* tetragonal HfZr$_2$Pd (P4mm, tetragonal): ML-r2SCAN room-temperature resistivity 30.4 μΩ·cm
* orthorhombic AgS$_2$ (Fmm2, orthorhombic): ML-r2SCAN room-temperature resistivity 34.1 μΩ·cm
* orthorhombic CaPd$_2$B$_2$ (Fddd, orthorhombic): ML-r2SCAN room-temperature resistivity 46.2 μΩ·cm
* tetragonal Ta$_3$BC$_2$ (I4/mmm, tetragonal): ML-r2SCAN room-temperature resistivity 22.0 μΩ·cm
* orthorhombic HfZrAl$_6$Cu$_2$ (Pmn2$_1$, orthorhombic): ML-r2SCAN room-temperature resistivity 23.2 μΩ·cm
* trigonal Pt$_5$Si$_4$ (P$\bar{3}$m1, trigonal): ML-r2SCAN room-temperature resistivity 19.3 μΩ·cm
* orthorhombic ordered Mg$_{0.5}$Zn$_{1.5}$Cu (Immm, orthorhombic): ML-r2SCAN room-temperature resistivity 8.3 μΩ·cm
* hexagonal Nb$_8$Al$_{12}$CoNi$_3$ (P6$_3$/mmc, hexagonal): ML-PBEsol room-temperature resistivity 49 μΩ·cm
* Zr3Fe (C2/m): ML-r2SCAN room-temperature resistivity 103 μΩ·cm
* BaTi2Si2 (I4/mmm): ML-PBEsol room-temperature resistivity 59 μΩ·cm
* rhombohedral Co$_3$BeSi$_4$ (R3, rhombohedral): ML-PBEsol room-temperature resistivity 37.1 μΩ·cm
* orthorhombic CeSc$_3$Ti$_3$MnSe$_{15}$ (Pnma, orthorhombic): ML-PBEsol room-temperature resistivity 139 μΩ·cm